Estimated by a model fitted to DFT

According to ML-predicted r²SCAN+rVV10, Pt2Te3(0001) [R-3m]/Zr3AlN(010) [Cmcm] has a work of separation of 2.38 J/m².
According to ML-predicted r²SCAN+rVV10, P42/mnm RuO2(100) on R-3m LiCoO2(0001) (remark: this method failed a lab check: work of separation) has a work of separation of 1.14 J/m².
According to ML-predicted r²SCAN+rVV10, AlInP2(001) [P-4m2] [zincblende (100)]/magnesium aluminate (100) [Fd-3m] has a work of separation of 1.57 J/m².
According to ML-predicted r²SCAN+rVV10, gallium phosphide (110) [F-43m]/silver oxide (110) [Pn-3m] has a work of separation of 1.54 J/m².
At the ML-predicted r²SCAN+rVV10 level, titanium diselenide (0001) [P-3m1]/tantalum diboride (0001) [P6/mmm] shows a work of separation of 2.05 J/m².
According to ML-predicted r²SCAN+rVV10, titanium diantimonide (110) [I4/mcm]/lanthanum monosulfide (100) [Fm-3m] has a work of separation of 1.42 J/m².
At the ML-predicted r²SCAN+rVV10 level, zirconium monotelluride (10-10) [P-6m2]/cobalt distannide (101) [I4/mcm] shows a work of separation of 0.46 J/m².
At the ML-predicted r²SCAN+rVV10 level, P63/mmc Ti2GaN(0001) on Pnnm Pd2B(110) shows a work of separation of 3.96 J/m².
According to ML-predicted r²SCAN+rVV10, Nb5B6(010) [Cmmm]/titanium ditelluride (0001) [P-3m1] has a work of separation of 2.15 J/m².
According to ML-predicted r²SCAN+rVV10, magnesium(0001) deposited on B-ended titanium diboride (0001) (aluminium diboride type) (remark: this method has passed no lab check, and failed one on pairs that react) has a work of separation of 3.72 J/m².
At the ML-predicted r²SCAN+rVV10 level, potassium(110) deposited on zirconia(210) (polar orthorhombic hafnia structure) (remark: this method failed a lab check: a work of adhesion's change between two substrates) shows a work of separation of 0.77 J/m².
At the ML-predicted r²SCAN+rVV10 level, Ta4N5(100) [I4/m]/iridium(111) [Fm-3m] shows a work of separation of 3.8 J/m².
According to ML-predicted r²SCAN+rVV10, scandium diboride (11-20) [P6/mmm]/boron oxide (01-11) [P3_121] (remark: this method failed a lab check: work of separation) has a work of separation of 1.58 J/m².
At the ML-predicted r²SCAN+rVV10 level, Ba3SnO(110) [Pm-3m]/potassium sulfate (001) [Pnma] (remark: this method failed a lab check: work of separation) shows a work of separation of 0.88 J/m².
At the ML-predicted r²SCAN+rVV10 level, Fm-3m SrF2(111) on C2/c CaGa4O7(110) shows a work of separation of 0.99 J/m².
According to ML-predicted r²SCAN+rVV10, zirconium monogermanide (001) [Pnma]/aluminum arsenide (111)A [F-43m] (remark: this method failed a lab check: work of separation) has a work of separation of 1.49 J/m².
According to ML-predicted r²SCAN+rVV10, Sr3GeO(100) [Pnma]/zinc selenide (110) [F-43m] has a work of separation of 1.19 J/m².
At the ML-predicted r²SCAN+rVV10 level, tungsten carbide (11-20) [P-6m2]/sodium nitrate (0001) [R-3c] (remark: this method failed a lab check: work of separation) shows a work of separation of 2.98 J/m².
According to ML-predicted r²SCAN+rVV10, TcP3(100) [Pnma]/potassium tetrachloropalladate(II) (111) [P4/mmm] has a work of separation of 0.4 J/m².
At the ML-predicted r²SCAN+rVV10 level, iron(110) deposited on Sc-ended scandium diboride (0001) (aluminium diboride type) (remark: this method has passed no lab check, and failed one on pairs that react) shows a work of separation of 3.88 J/m².
According to ML-predicted r²SCAN+rVV10, Pm-3m CsPbCl3(110) on P-4m2 AlGaAs2(112) [zincblende (110)] has a work of separation of 0.61 J/m².
At the ML-predicted r²SCAN+rVV10 level, Pd7Se4(110) [P2_12_12]/HfGeTe4(010) [Cmc2_1] (remark: this method failed a lab check: work of separation) shows a work of separation of 0.78 J/m².
According to ML-predicted r²SCAN+rVV10, barium(110) deposited on germanium dioxide (110) (rutile structure) (remark: this method failed a lab check: a work of adhesion's change between two substrates) has a work of separation of 2.08 J/m².
According to ML-predicted r²SCAN+rVV10, YbPd(111) [Pm-3m]/gold(110) [Fm-3m] has a work of separation of 2.92 J/m².